Surrogate-model predictions

surrogate HSE06 run on α-Al2O3, vacancy on the Al sublattice as a nearest neighbour of substitutional Sn on the Al site finished: complex binding energy, Sn_Al(+1) + v_Al(-3) → Sn_Al–v_Al(-2) = 1.73 eV
ML-estimated HSE06 run on 4H-SiC (space group P63mc), complex of a C vacancy and a Na interstitial finished: Fermi-level-dependent binding energy at the valence band's top = -0.33 eV
surrogate HSE06 run on monoclinic HfO2, interstitial Li atom with the F-on-O substitution as its nearest neighbour finished: binding energy (positive if they attract) (between neutral defects) = 0.73 eV
surrogate HSE06 run on bixbyite In2O3 (space group Ia-3), Be-on-In substitution with Al at a site normally held by In as its nearest neighbour finished: energy released by the reaction Al_In(+1) + Be_In(+1) → Al_In–Be_In(+2) = 0.36 eV